| Formula | Space group | Method | Enthalpy of formation [eV atom⁻¹] |
|---|---|---|---|
| CoF2·2H2O | P-1 | ML-r2SCAN+U+rVV10 | -1.51 |
| Bi2S4Cl | P2_1/c | ML-r²SCAN | -0.46 |
| Sr7Sb3N2 | I4/mmm | ML-r2SCAN+rVV10 | -1.12 |
| BaVO3F | Pnma | ML-r2SCAN+rVV10 | -3.22 |
| La2BiAs | P6_3/mmc | ML-r2SCAN+rVV10 | -1.52 |
| In9Ag3Sb2As4Se6 | Pnma | ML-r²SCAN | -0.41 |
| TeTa15Ge16 | Cm | ML-r²SCAN | -0.22 |
| SrGe7As12 | R-3 | ML-r²SCAN | -0.13 |